## crystalline PtW gate electrode on amorphous Al2O3
ML-r2SCAN results
remark: a learned potential made the glass
unrelaxed work of separation: 2.37 J/m2